Estimates, from a fitted model

For each compound: ML-estimated band gap [eV]; ML-estimated thermal conductivity [W/mK]; ML-estimated formation enthalpy [eV/at.]
CdCu1.84Ag0.16SnS4 is 1.38 2.55 -0.52
HoFe0.45Cr0.55O3 is 1.94 3.64 -3.04
Ba(GaO2)2 (Fddd) is 4.97 3.70 -2.58
cubic TiCoAs (F-43m, #216) is 0.97 19.3 -0.82
La0.8Y0.2H3 is 2.08 3.34 -0.61
KPrCdSe3 is 2.44 1.06 -1.53
Li2AgAsS4 is 2.29 1.14 -0.66
NaPrGeSe4 is 2.24 0.92 -1.25
K3N0.99C0.01 is 1.20 2.06 0.10
SrHoAgS3 is 2.67 1.21 -1.84
MgCr2S3.9Se0.1 is 1.76 4.28 -1.14
ScV0.7As0.3O4 is 3.49 4.64 -2.92
hexagonal Al0.5Pr0.5N (P6_3mc, #186) is 3.11 5.5 -1.60
Zn0.58Hg0.42Se is 0.95 1.07 -0.57
MgTe0.6S0.4 is 3.47 3.73 -1.31
KGa3As2Te2 is 1.30 1.88 -0.58
calcium ferrite-type strontium scandate is 5.48 4.40 -3.73
KZnBi0.08P0.92O4 is 5.04 1.73 -2.38
RbErSi2O6 is 6.63 2.19 -3.29
CdClBr is 5.03 1.28 -1.23
Dy3GeTeS7 is 2.09 0.86 -1.57
tetragonal Rb0.94K0.06LiS (P4/nmm, #129) is 3.73 1.60 -1.42
Si0.05Ge0.95 is 0.77 15.4 -0.03
Ba2La0.95Y0.05Ag5S6 is 1.99 0.473 -1.22
BiI0.26Br0.74 is 0.20 0.60 -0.45
K2S0.6Te0.4 is 2.05 2.33 -1.29
dysprosium(III) hydride is 2.55 6.5 -0.63
MgAl0.3Bi1.7O6 is 2.03 7.8 -1.58
AgLuTe2 is 1.20 0.95 -0.95
Na4O5Se is 3.73 2.32 -1.67
La1.84Zr0.16O2.28N0.66 is 3.01 2.19 -3.21
Ga5BrO8 is 4.44 4.18 -2.06